Rough figures, taken from calculations and perturbed at random

[approximate HSE06 hybrid DFT] HfZrO₄ (Pc), vacancy-strontium pair (VO–SrHf), compositionally ordered alloy (remark: the host may rearrange around Sr_Hf–v_O(+2)): E(2+/0) - E_VBM = 1.5 eV
[approximate HSE06 hybrid DFT] HfO₂ (Pca2₁), hydrogen-strontium pair (Hᵢ–Sr_Hf): pairing energy for Sr_Hf[2-] + Hᵢ[-] ⇌ (Sr_Hf–Hᵢ)[3-] (positive = bound) = 0.16 eV
[approximate HSE06 hybrid DFT] corundum (Al₂O₃), nitrogen-chlorine pair (NO–ClO): E(2+/+) - E_VBM = 1.02 eV
[approximate HSE06 hybrid DFT] 4H-SiC (P6₃mc), scandium-arsenic pair (ScSi–AsSi): pairing energy for neutral defects (positive = bound) = 3.38 eV
[approximate HSE06 hybrid DFT] Si, zinc-germanium pair (ZnSi–GeSi): E(+/0) - E_VBM = 0.3 eV